Surrogate-model predictions

Crystal & Case & Method & Remark & Result \\
\hline
corundum (Al2O3) & Cr_i-Mn_i complex & estimated HSE06 & shallow levels aren't counted & energy of the +4/+3 transition above the valence band top 2.49 eV \\
4H-SiC & single Au atom replacing Si adjacent to a single Al atom replacing Si & estimated HSE06 & shallow levels aren't counted & ε(-1/-2) above the valence band maximum 1.27 eV \\